Surrogate-model predictions for known or invented materials (not simulated directly).

crystal  space group  method  remark  result
cubic Na (100)/cubic InAs (110)  -  ML-r²SCAN+rVV10  this method failed a lab check  ideal work of separation (W_sep) 0.89 J/m²
Ba3Sn2MoO10  P2_1  ML-DFT-r2SCAN  -  electron effective mass m* 2.65 mₑ
single-layer MoSe2/Zr (0001)  -  ML-r²SCAN+rVV10  -  unrelaxed interfacial cleavage energy 2.21 J/m²
amorphous La91Al9 oxynitride with 77% N  -  ML-r²SCAN+rVV10  a learned potential made the glass  formation energy -1.97 eV atom⁻¹